Estimated by a model fitted to DFT

## TiIr₃(111) [Pm3̄m] with a Ta₃AlC₂(0001) [P6₃/mmc] overlayer
ML-estimated r2SCAN+rVV10 results
work of separation: 5.92 J/m²

## tellurium dioxide (110) [P4₁2₁2] with an arsenic(0001) [R3̄m] overlayer
ML-estimated r2SCAN+rVV10 results
remark: this method failed a lab check: work of separation
work of separation: 0.26 J/m²

## iron(100) [Im3̄m] with a nickel monoboride (111) [Cmcm] overlayer
ML-estimated r2SCAN+rVV10 results
work of separation: 4.78 J/m²

## P4/mmm CuAu(110) on Pm-3m KZnF3(110)
ML-estimated r2SCAN+rVV10 results
remark: this method failed a lab check: work of separation
work of separation: 0.59 J/m²